Surrogate-model predictions for real and hypothetical materials

We ran ML-r2SCAN on monoclinic Ti₂AlCu₂B₃O₁₂ in C2/c (temp. 300 K) and found that its phononic thermal diffusivity is 2.6 mm²/s.

We ran ML-r2SCAN+rVV10 on GeRuCl6 in C2/m and found that its energy separation to the next valence band of the same spin is 0.21 eV.

When tetragonal Mg₅Au₂O₈ in I4̄2d is calculated with ML-r2SCAN, the total IR intensity is 8174 km/mol.

When orthorhombic BaY₃B₉RuO₂₁ in Pmmn is calculated with ML-r2SCAN shifted to the HSE06 gap + spin-orbit coupling, the zero-frequency electronic refractive index is 1.8.